Values estimated by a neural network for known or invented materials.

Calculations on CuHf4Te8 (C2/m, no. 12) with ML-DFT (r2SCAN) yield an energy of formation of -0.86 eV/atom.